A machine-learned model estimated all of the following values to approximate the stated functional; they are not calculations or measurements. Some random noise has been added.

Our ML-r²SCAN estimate of the segregation energy per dopant atom for an extra Fe atom between lattice sites at the interface that SiGe (110) forms with calcium (remark: an idealized interface) is about -1.3 eV.
Note that the ML-r2SCAN+rVV10 relaxed separation work for silver (111) on Mo-terminated trimolybdenum silicide (001) with a sheet density of 1.3e15 O atoms per cm² between them (remark: this method has passed no lab check, and failed one on pairs that react) is 0.85 J/m2.
The ML-r²SCAN result for the best-site segregation energy (interface minus semiconductor interior) of an extra Sc atom between lattice sites at an interface site in the Mo3Ge/silicon (001) stack (remark: an idealized interface) is about -3.25 eV.
Modelling the Pt_i–As_Si pair in sinoite (Si2N2O) with ML-HSE, one finds that the association energy (neutral defects, positive if bound) is 2.3 eV.
